Surrogate-model predictions for real and hypothetical materials.

crystal, space group, functional, remark, result
non-crystalline In₂O₃-Ta₂O₅-SnO₂-SiO₂ (molar ratio 48.8:13.8:22.8:14.6), -, ML-r2SCAN, a learned potential made the glass, static dielectric constant 16
Zr₂SiAsSeS, P4̄m2, ML-r2SCAN, -, estimated band gap 0.0 eV
Ir₃TaO₆, P2₁2₁2, ML-r²SCAN+U, -, shear modulus 95 GPa
Ge₆As₂P₆O₃, P31m, ML-r²SCAN+D4, -, energy of formation -0.4 eV per atom